Values estimated by a neural network for possibly hypothetical materials (not simulated directly)

Task: estimate the ML-r²SCAN+rVV10 result for orthorhombic BiSnTe4 [Cmc21].
Answer: elastic modulus c66 11.4 GPa

Task: estimate the ML-r²SCAN+rVV10 result for monoclinic Ca6Sn6Hg2Sb3P13 [C2/c].
Answer: E_coh 3.58 eV atom⁻¹